Estimated by a model fitted to DFT

With ML-r2SCAN, we obtain for vacancy-mediated Be_Hf (V_Hf partner) in the -6 charge state in HfO2 (polar orthorhombic) a migration energy of 1.92 eV.